Surrogate-model predictions

With ML-r²SCAN+rVV10, we obtain for Hf2S (10-12) [P6_3/mmc] deposited on HoN (100) [Fm-3m] (remark: this method failed a lab check: work of separation) an interfacial work of separation of 2.74 J m-2.
With ML-r²SCAN+rVV10, we obtain for P6/mmm YB2(10-10) on Pnma Ni3B(001) an interfacial work of separation of 5.29 J m-2.
Calculations on CoGe (100) [C2/m] deposited on CuAl (11-2) [C2/m] with ML-r²SCAN+rVV10 yield an interfacial work of separation of 3.15 J m-2.
Calculations on WP2 (010) [Cmc2_1] deposited on Mg3Sb2 (10-11) [P-3m1] with ML-r²SCAN+rVV10 (remark: this method failed a lab check: work of separation) yield an interfacial work of separation of 0.78 J m-2.
With ML-r²SCAN+rVV10, we obtain for Pd2Si (0001) [P-62m] deposited on Dy (0001) [P6_3/mmc] an interfacial work of separation of 3.68 J m-2.
With ML-r²SCAN+rVV10, we obtain for Cmcm HfSi2(010) on Pm-3m ScAl3(100) an interfacial work of separation of 2.88 J m-2.
With ML-r²SCAN+rVV10, we obtain for Fm-3m ScSe(100) on F-43m ZnS(100) (remark: this method failed a lab check: work of separation) an interfacial work of separation of 1.05 J m-2.
Calculations on Bi (0001)/rutile-structured GeO2 (101) with ML-r²SCAN+rVV10 (remark: this method failed a lab check: a work of adhesion's change between two substrates) yield an interfacial work of separation of 0.48 J m-2.
Calculations on IrO2 (101) [P4_2/mnm] deposited on RuAl (110) [Pm-3m] with ML-r²SCAN+rVV10 yield an interfacial work of separation of 3.54 J m-2.
With ML-r²SCAN+rVV10, we obtain for Al (111) [Fm-3m] deposited on ScPd3 (100) [Pm-3m] an interfacial work of separation of 4 J m-2.
With ML-r²SCAN+rVV10, we obtain for Ac (110) [Fm-3m] deposited on Pd3Sn (111) [Pm-3m] an interfacial work of separation of 2.47 J m-2.
Calculations on Ni2Si (101) [Pnma] deposited on KErTe2 (0001) [R-3m] with ML-r²SCAN+rVV10 (remark: this method failed a lab check: work of separation) yield an interfacial work of separation of 0.45 J m-2.